Estimates, from a fitted model

For each compound: ML-estimated band gap [electron volts]; ML-estimated average atomic volume [Å³]; ML-estimated static dielectric constant; ML-estimated ΔH_f [eV atom⁻¹]; ML-estimated thermal conductivity [W/(m K)]
ErLi₅S₅Sr = 3.59 18.86 11.4 -1.84 2.1
Cs₃Sb₂Br₆.₂₈I₂.₇₂ = 2.27 40.5 14.7 -1.20 0.28
Ca2CrS5 = 1.35 21.2 12.0 -1.43 1.6
AsCoNaO₄ = 3.13 13.01 7.8 -1.68 2.8
Sc₁.₈B₀.₂S₃ = 2.05 20.1 17.9 -1.99 2.5
Mg₀.₉₉Zn₀.₀₁WO₄ = 4.15 10.93 12.3 -2.62 4.2
Cd₀.₉₂Mn₀.₀₈Se = 1.96 27.6 10.2 -0.72 3.2
Sr₀.₆Ca₂.₄GeO = 0.87 22.0 26.3 -1.71 1.3
ZnAl₀.₂₅Ga₀.₇₅CrO₄ = 3.46 10.33 10.0 -2.36 4.8
Ce₀.₅Pr₀.₅N = 0.97 16.58 39.8 -1.70 4.4
NaO₄VZn = 3.05 13.36 8.1 -2.24 2.3
C₆IrLiN₆Na₂ = 5.72 16.36 5.4 -0.15 2.1
Cu₇GeHSe₅ = 1.27 17.49 13.2 -0.18 0.8
Tl₀.₉In₀.₈₈Sn₀.₁₂Se₂ = 1.66 28.2 27.7 -0.55 0.44
SrGa₂GeSe₅.₆₄Te₀.₃₆ = 2.19 26.2 12.9 -0.94 0.62
IO₇RuZn₂ [P2₁] = 1.94 13.56 11.6 -1.17 1.6